Q: What does ML-r²SCAN+rVV10 with HSE06 band edges give for the cubic CdS(111)B/Na$_{2}$HgO$_{2}$(001) interface, lattice match 2?
A: The valence offset (film less substrate) is 0.01 eV.

Q: What does ML-r2SCAN give for cubic ThY$_{6}$Se$_{8}$ in Fm$\bar{3}$m?
A: The energy of formation is -2.06 eV/atom.

Q: What does ML-r²SCAN+rVV10 give for a neutral N vacancy in Ru2H5RbN3O4PS in P-1 (N-rich)?
A: The defect formation energy is 2.68 eV.

Task: estimate the ML-r²SCAN+rVV10 with HSE06 band edges result for Co(0001) in contact with Al$_{2}$SiO$_{5}$(001) (andalusite type).
Answer: electron barrier 3.65 eV

Q: What does ML-r²SCAN+rVV10 give for I41md NbAs(001) on F-43m ZnS(100) (remark: this method failed a lab check)?
A: The work of separation is 2.60 J/m².

Task: estimate the ML-r2SCAN result for a (001)-oriented tetragonal Zn$_{2}$CdTlO$_{4}$ surface in I$\bar{4}$2m.
Answer: work function 4.49 eV

Task: estimate the ML-r2SCAN result for orthorhombic Sn$_{2}$PbSe$_{5}$ in Pnma.
Answer: electronic permittivity by r2SCAN 10.4

Task: estimate the ML-HSE06 result for a (001)-oriented monoclinic ScCoBa$_{3}$O$_{6}$ surface in C2/c (from the bulk band edges).
Answer: ionization energy 5.06 eV

Task: estimate the ML-r2SCAN result for a-Ta$_{2}$O$_{5}$–Bi$_{2}$O$_{3}$ (65 mol% Ta$_{2}$O$_{5}$, 35 mol% Bi$_{2}$O$_{3}$) (remark: a learned potential made the glass).
Answer: static dielectric constant 23.6

Task: estimate the ML-r²SCAN and r²SCAN+rVV10 result for monoclinic CaGeP$_{2}$ in C2/c.
Answer: static permittivity 17.1

Task: estimate the ML-HSE06 result for a Ru self-interstitial in orthorhombic RuTeS in Pca2$_{1}$ (remark: further charges may be stable).
Answer: transition level above valence band (+1/0) 0.97 eV

Q: What does an ML model of a learned potential give for a-Si$_{0.56}$Ta$_{0.28}$Ti$_{0.16}$O$_{1.64}$N$_{0.34}$?
A: The density is 4.02 g/cm³.

Task: estimate the ML-r2SCAN result for a (100)-oriented orthorhombic Al$_{2}$InBO$_{6}$ surface in Pnma.
Answer: surface energy 1.60 J/m2

Task: estimate the ML-r2SCAN result for a (001)-oriented tetragonal InCoSc$_{2}$ surface in P4/mmm.
Answer: work function 3.90 eV

Q: What does ML-HSE06 give for Cl on O's site in Ga7AlO12 in P-1 (remark: further charges may be stable)?
A: The transition level above valence band (+1/0) is 4.39 eV.

Task: estimate the ML-r²SCAN+rVV10 result for NaBr(100) on a Cu(111) substrate, lattice match 3 (remark: this method failed a lab check).
Answer: work of separation 0.60 J/m²

Task: estimate the ML-r2SCAN result for tetragonal Li$_{6}$NiTe$_{4}$Pd in P4/nmm.
Answer: bulk modulus 38.0 GPa

Task: estimate the ML model of the study of a defect (r²SCAN+rVV10, against HSE06's band edges) result for interstitial H in orthorhombic AgK$_{2}$Sb in Cmcm (remark: further charges may be stable).
Answer: defect's formation energy in mid-gap, under the growth that favours it 1.48 eV

Q: What does ML-r2SCAN give for palladium magnesium iridium germanide (PdMgIr$_{2}$Ge$_{2}$) in P$\bar{3}$m1?
A: The shear modulus is 55 GPa.

Task: estimate the ML-r2SCAN result for the (001) surface of TaIr7 in Immm.
Answer: surface energy 2.91 J/m2

Q: What does ML-r2SCAN give for hexagonal Sn$_{3}$Rh$_{9}$Ca$_{3}$Si$_{2}$ in P$\bar{6}$2m?
A: The phonon-limited resistivity at 300 K is 21.5 μΩ cm.

Q: What does ML-r²SCAN on a learned potential's paths give for migration of the Mn vacancy in tetragonal YMnGe in P4/nmm (path: the easiest)?
A: The migration barrier is 1.22 eV.

Task: estimate the ML-r²SCAN+rVV10 result for the (001) surface of SrGa2Sb2 in P4/mcc.
Answer: surface energy 0.61 J/m2

Q: What does ML-r²SCAN+rVV10 give for bilayer Nb$_{2}$CuSe$_{4}$ (remark: this method failed a lab check)?
A: The work of separation is 0.402 J/m².

Task: estimate the ML-r2SCAN result for a-Te$_{70}$As$_{30}$ (remark: a learned potential made the glass).
Answer: static dielectric constant 29.6

Task: estimate the ML-r²SCAN with HSE06 band edges result for Cr incorporated on the Bi sublattice in hexagonal Bi$_{2}$Si$_{3}$O$_{9}$ in P6$_{3}$/m (under the most favorable growth conditions for the defect) (remark: further charges may be stable).
Answer: formation energy with Fermi level in mid gap 1.75 eV

Q: What does ML-RPBE give for a (01$\bar{1}$2)-oriented rhombohedral Cu$_{3}$FeSiO$_{8}$ surface in R$\bar{3}$?
A: The adsorption energy of H by RPBE is -2.00 eV.

Q: What does ML-r²SCAN with HSE06 band edges give for a LaH$_{2}$/diamond(100) Schottky junction (remark: this method failed a lab check)?
A: The electron barrier is 4.27 eV.

Task: estimate the ML-r²SCAN+rVV10 result for amorphous Hf66B21Ni13 oxide (remark: a learned potential made the glass).
Answer: Young's modulus 128 GPa

Task: estimate the ML-r2SCAN result for hexagonal Co$_{12}$Sc$_{2}$B$_{7}$ in P$\bar{6}$.
Answer: phonon-limited resistivity at 300 K 57 μΩ cm

Q: What does ML-r2SCAN give for orthorhombic NiCoRb$_{6}$O$_{4}$ in Pnma?
A: The predicted band gap is 0.91 eV.

Task: estimate the ML-G0W0 with spin-orbit coupling result for As2S3 in Cmc21.
Answer: predicted band gap 2.99 eV